Machine-learned estimates follow: all values approximate what the named method would give, and none is a calculation or measurement. Some random noise has been added.

Result for a complex of Mg at a site normally held by Al and Bi on the As sublattice at nearest-neighbour separation in zinc-blende AlAs (remark: all defects neutral), ML-HSE06 level, defect-defect binding energy: about 0.32 eV.
ML-HSE06 predicts the defect-defect binding energy for the Br-on-O substitution as a nearest neighbour of a single Ga atom replacing Si in SiO2 (P3221) (remark: all defects neutral) to be 6.5 eV.
The neutral binding energy (referenced to the two isolated neutral defects, positive if pairing is favoured) for a single S interstitial next to one Pt atom in place of a host Hf atom in HfSiO4, according to ML-HSE06, is about 3.01 eV.
The pair binding energy obtained with ML-HSE06 for a complex of an interstitial Pt atom and an extra Ti atom between lattice sites at nearest-neighbour separation in 3C-SiC (remark: all defects neutral) is about 2.63 eV.
With exchange and correlation described by ML-HSE06, the neutral binding energy (referenced to the two isolated neutral defects, positive if pairing is favoured) for a defect pair in Cu2O (Pn-3m) with F at an interstitial site next to a vacancy on the O sublattice is about 1.7 eV.
Note on BN (P63/mmc) with one O atom in an interstitial position sitting right next to Si on the N sublattice: binding energy (neutral pair relative to its separate neutral parts, positive if bound) with ML-HSE06 is 3.4 eV.
Method: ML-HSE06; property: neutral-pair binding energy; structure: S on the O sublattice paired with substitutional Sb on the O site at nearest-neighbour distance in SnO (P4/nmm); value: -0.49 eV.
In the ML-HSE06 description of the nearest-neighbour pair of a single Cu atom replacing Si and interstitial F in 3C-SiC (remark: all defects neutral), the defect-pair binding energy is 2.1 eV.
Question: For InGaAs2 containing the Fe_i defect and a single Ni atom replacing Ga as nearest neighbours, what is the pair binding energy (energy of the isolated neutral defects minus that of the neutral pair) in ML-HSE06? Answer: 1.5 eV.
What does ML-HSE06 give for the pair dissociation energy (energy needed to split the neutral pair into isolated neutral defects) of the 1NN complex of interstitial Ni with Bi substituting for Ga in GaAs? about 0.6 eV.
The ML-HSE06 result for the binding energy (energy released when two neutral defects form a neutral pair) of N at an interstitial site and substitutional Ru on the In site side by side in In2O3 is about 1.50 eV.
Applied to a single Bi atom replacing W in the first coordination shell of interstitial Zr in bulk 2H-WSe2 (remark: all defects neutral), ML-HSE06 gives the pairwise binding energy as 2.1 eV.
Turning to a vacant Al site and one Re atom in place of a host Al atom side by side in wurtzite AlN, the ML-HSE06 defect-pair binding energy (all species neutral, positive for attraction) amounts to 2.9 eV.
Next is interstitial Li next to Mn occupying one Sn site in SnO2, where ML-HSE06 puts the neutral-pair binding energy (positive when the pair is more stable than its separate neutral parts) at 2.54 eV.
For substitutional Nb on the Ti site and the Cu interstitial in adjacent positions in the rutile TiO2 lattice, the binding energy (cost of moving the two defects far apart, all species neutral) at the ML-HSE06 level of theory is 0.4 eV.
